Within ML-HSE06 with spin–orbit coupling, the In₀.₁₂₅Al₀.₈₇₅As₀.₄₃₇₅Sb₀.₅₆₂₅–In₀.₈₇₅Al₀.₁₂₅As₀.₆₈₇₅P₀.₃₁₂₅ heterointerface, strained to In₀.₂₅Al₀.₇₅As (001) (remark: this method failed a lab check) is found to have an E_v(In₀.₁₂₅Al₀.₈₇₅As₀.₄₃₇₅Sb₀.₅₆₂₅) - E_v(In₀.₈₇₅Al₀.₁₂₅As₀.₆₈₇₅P₀.₃₁₂₅) of 0.31 eV.

a (001)-oriented monoclinic Rb₂Cu₂Hf₃Se₈ surface (space group C2/m) (from the bulk band edges) was studied in ML-HSE, where its ionisation energy equals 4.70 eV.

Within ML-r²SCAN+rVV10 with HSE06 band edges, P2₁/m TaSe₃(102̄)/Cmcm BaCu₄S₃(010) (remark: this method failed a lab check) is found to have an n-type Schottky barrier of 0.53 eV.

P6₃/mmc Ti₂AlN(0001)/C2/c ZrMo₂O₈(001) was studied in ML-r²SCAN+rVV10 with HSE06 band edges (remark: this method failed a lab check), where its n-type Schottky barrier equals 0.38 eV.

Within ML-HSE, a (011̄2)-oriented rhombohedral ScNb(BO₃)₂ surface (space group R3̄) (from the bulk band edges) is found to have an ionisation energy of 5.42 eV.

trigonal TbHf₁₅Ti₁₆Mn₁₆ (space group P3̄m1) was studied in ML-r²SCAN, where its bulk modulus B equals 93 GPa.

Within ML-r²SCAN with HSE06 band edges, copper at an interstitial site in monoclinic KBaAlO₃ (space group Cc) (remark: further charges may be stable) is found to have a charge-state transition level (+/0) referenced to the VBM of 3.85 eV.

Within ML-r²SCAN+rVV10 with HSE06 band edges, antimony on the selenium site in monoclinic germanium(IV) selenide (space group P2₁/c) (growth conditions giving the lowest defect formation energy) (remark: further charges may be stable) is found to have a defect formation energy E^f for a mid-gap Fermi level of 1.20 eV.

Within ML-r²SCAN+D3, melt-quenched amorphous Se₀.₅₈Te₀.₁₇Ga₀.₁₄Sb₀.₁₁ (remark: a learned potential made the glass) is found to have a predicted band gap excluding tail states of 1.12 eV.

Within ML-r²SCAN, a Ca₃V gate electrode on a-Al₂O₃ (remark: a learned potential made the glass) is found to have an unrelaxed work of separation of 2.89 J/m2.

Si and Zn on each other's sites in RaZnSiO4 (space group P63) (charge: 0) was studied in ML-r²SCAN, where its formation energy of a close antisite pair equals 2.13 eV.

Sn4SCl3 (space group Pm-3m) was studied in ML-r²SCAN, where its shear modulus of elasticity equals 12.4 GPa.

Within ML-r²SCAN+rVV10 with HSE06 band edges, a W(110) contact to PbI₂ monolayer (remark: this method failed a lab check) is found to have an n-type Schottky barrier of 1.06 eV.

Within ML-HSE, monoclinic C₅H₉NO (space group P2₁/c) is found to have an electronic dielectric constant of 2.42.

a (100)-oriented monoclinic Ca₂Cu₂Sn₃ surface (space group P2₁/m) was studied in ML-r²SCAN+rVV10, where its γ_surf equals 0.87 J/m2.

Within ML-r²SCAN, a (101)-oriented orthorhombic V₃GaC surface (space group Pnma) is found to have a γ_surf of 2.38 J/m2.